Machine-learning estimates, not calculations

ML-DFT-HSE06 run on orthorhombic HfO2 (Pca21, no. 29), oxygen–aluminum complex (O_i–Al_Hf) finished: binding energy (positive if they attract) (Al_Hf(-1) + O_i(-2) → Al_Hf–O_i(-3)) = 0.2 eV
ML-predicted DFT-HSE06 run on θ-Al2O3 (C2/m, no. 12), diffusion of aluminum-site arsenic via aluminum vacancies, q = -1 finished: migration barrier = 3.44 eV
ML-predicted DFT-HSE06 run on 4H-SiC (P63mc, no. 186), nitrogen–chlorine complex (N_i–Cl_i) (remark: shallow levels aren't counted) finished: transition level above valence band (+2/+1) = 0.76 eV
ML-estimated DFT-HSE06 run on GaN, nickel–calcium complex (Ni_i–Ca_Ga) (remark: shallow levels aren't counted) finished: transition level above valence band (0/-1) = 2.45 eV